Estimates for ideal, clean interfaces

I4/m Nb5Se4(110) on P63/mmc Sr(10-10)
functional: surrogate r2SCAN+rVV10
interfacial work of separation: 1.43 J/m²

Ba(110)/NiSi(011) (MnP type) stack
functional: surrogate r2SCAN+rVV10
remark: this method has passed no lab check, and failed one on pairs that react
interfacial work of separation: 2.28 J/m²

Cmcm CaTi2O4(001) on Fddd TiGe2(010)
functional: surrogate r2SCAN+rVV10
interfacial work of separation: 1.43 J/m²

P63/mmc WSe2(0001) on R-3 CaSnO3(0001)
functional: surrogate r2SCAN+rVV10
interfacial work of separation: 0.45 J/m²

Sr(0001) (P6_3/mmc) grown on Nb3Pt(111) (Pm-3n)
functional: surrogate r2SCAN+rVV10
interfacial work of separation: 2.36 J/m²

Ta2N(0001) (P-31m) grown on InSb(111)A (F-43m)
functional: surrogate r2SCAN+rVV10
remark: this method failed a lab check: work of separation
interfacial work of separation: 2.95 J/m²

Pd(111)/SnO2(101) (rutile type) stack
functional: surrogate r2SCAN+rVV10
remark: this method failed a lab check: a work of adhesion's change between two substrates
interfacial work of separation: 1.75 J/m²

YAg(100) (Pm-3m) grown on BaZrO3(100) (Pm-3m)
functional: surrogate r2SCAN+rVV10
remark: this method failed a lab check: work of separation
interfacial work of separation: 1.8 J/m²

Fd-3m LuRh2(110) on P4/mmm MnIr(112)
functional: surrogate r2SCAN+rVV10
interfacial work of separation: 4.58 J/m²

Li(110)/TiAl-terminated Ti3AlC(111) (antiperovskite type) stack
functional: surrogate r2SCAN+rVV10
remark: this method has passed no lab check, and failed one on pairs that react
interfacial work of separation: 1.83 J/m²

Nb3Au(110) (Pm-3n) grown on Na2O(110) (Fm-3m)
functional: surrogate r2SCAN+rVV10
remark: this method failed a lab check: work of separation
interfacial work of separation: 2.16 J/m²

SrPd2(110) (Fd-3m) grown on Au(100) (Fm-3m)
functional: surrogate r2SCAN+rVV10
interfacial work of separation: 2.48 J/m²